Properties predicted by machine learning for possibly hypothetical materials (not simulated directly):

According to ML-r2SCAN+rVV10, CuAu(101) on Y-ended YB2(11−21) (aluminium diboride structure) (remark: this method failed a lab check) has a work of separation of 2.5 J/m².
According to ML-r2SCAN with HSE06 band edges, RhO₂ in contact with 6H-SiC(0001) (remark: this method failed a lab check) has an electron barrier of 1.6 eV.
At the ML-r2SCAN level, YIn₂Sn₂ [Cmcm] (remark: without LO-TO splitting) shows a highest zone-center phonon frequency of 171 cm-1.
According to ML-r2SCAN, Ag₄MnSe₄ [I-42m] has a shear modulus of 9 GPa.
According to ML-r2SCAN, CaCrO3 [C2/c] has an electronic permittivity by r2SCAN of 9.
According to ML-r2SCAN+rVV10, GeS [R3m] has a mean electron effective mass of 0.26 m_e.
At the ML-r2SCAN+rVV10 level, ML ZrNCl contacted by Tl(10-10) shows a unrelaxed work of separation of 0.3 J/m².
At the ML-r2SCAN+rVV10 level, Ge₁₃Zn₁₁Se₇₆ glass (remark: a learned potential made the glass) shows a density of 4.3 g/cm³.
According to ML-r2SCAN, Sn(AsO₄)F [C2/c] (remark: without LO-TO splitting) has a highest zone-center phonon frequency of 945 cm-1.
According to ML-r2SCAN, Ca₂Ti₃O₈ [Cmc2₁] has a shear modulus of 62 GPa.
According to ML-r2SCAN+rVV10 with HSE06 band edges, O on As's site in Ba3Si2As4 [C2/c] (in the growth that favours it most) (remark: further charges may be stable) has a formation energy with Fermi level in mid gap of 1.4 eV.
According to ML-r2SCAN, Y₃SiN₂ [Cmcm] has a formation energy of -1.5 eV/atom.
According to ML-r2SCAN with HSE06 band edges, RhO₂ in contact with ZnO(10-10) (remark: this method failed a lab check) has an electron barrier of 1.1 eV.
According to ML-r2SCAN, the (001) surface of Sr2Zr3Sn3Pd5Au5 [C2/m] has a surface energy of 0.8 J/m2.
At the ML-RPBE level, the Mo₃AlH₃ (211) surface [Pm-3n] shows an adsorption energy of OH by RPBE of -0.9 eV.
At the ML-r2SCAN level, the Ni₃Pd₂ (10-11) surface [R-3m] shows a work function of 4.7 eV.
According to ML-r2SCAN+U and HSE06, GdMnO₄ [I4₁22] has a static dielectric constant of 13.
At the ML-r2SCAN+rVV10 with HSE06 band edges level, R-3m NaErS2(10-14) on Cmc21 Bi2GeO5(100) (remark: 4f levels left out) shows a valence offset (film less substrate) of 1.5 eV.
According to ML-r2SCAN with HSE06 band edges, an Au(O) center in LiNbO₂ [R3m] (growth conditions most conducive to defect formation) (remark: further charges may be stable) has a formation energy with Fermi level in mid gap of 3.4 eV.
At the ML-r2SCAN+rVV10 level, As₂₉Ge₁₇Sb₂₆Ga₂₈ glass (remark: a learned potential made the glass) shows a density of 5.5 g/cm³.
At the ML-r2SCAN+rVV10 level, R-3m GeSb2Te4(0001) on R-3c Al2O3(01-12) (remark: this method failed a lab check) shows a work of separation of 0.4 J/m².
At the ML-r2SCAN+rVV10 with HSE06 band edges level, P-3m1 Ti₂O(01-11)/Pbcn AlTaO₄(010) (remark: this method failed a lab check) shows an electron barrier of 0.5 eV.
According to ML-r2SCAN+rVV10, In₀.₄₅Hf₀.₃₈Zr₀.₁₇O₀.₈₈₈N₀.₅₉₂ glass (remark: a learned potential made the glass) has a formation energy of -2.2 eV/atom.
According to ML-r2SCAN+D4, the SnS (110) surface [Pnma] has a surface energy of 0.3 J/m2.
At the ML-r2SCAN level, a largely disordered CaMo electrode on a-HfO₂, with 2 O/nm² at the interface (remark: a learned potential made the glass) shows a unrelaxed work of separation of 3.4 J/m².
According to ML-r2SCAN, the (101) surface of SnFePt12 [Amm2] has a surface energy of 1.6 J/m2.
At the ML-r2SCAN level, a PbSr electrode on a-Al₂O₃ (remark: a learned potential made the glass) shows a unrelaxed work of separation of 1.6 J/m².
At the ML-r2SCAN with HSE06 band edges level, an Al(C) center in Mg₂B₂₄C [P-4n2] (remark: further charges may be stable) shows a transition level above valence band (+1/0) of 1.0 eV.
At the ML-r2SCAN+rVV10 level, 18.7Ga₂O₃-36.1ZrO₂-34.8SnO₂-10.3In₂O₃ glass (mol%) (remark: a learned potential made the glass) shows a formation energy of -2.4 eV/atom.
According to ML-DD-RSH-CAM, a Mg(Y) center in Y₂O₃ [P-3m1] (remark: further charges may be stable) has a transition level above valence band (0/-1) of 1.7 eV.
At the ML-BEEF-vdW, on RPBE's structures level, the ScS₇ (111) surface [Fm-3m] shows an adsorption energy of H by BEEF-vdW of 0.0 eV.
According to ML-r2SCAN+rVV10, RaLaSiO₂Se₂H [Pnma] has a formation energy of -2.3 eV/atom.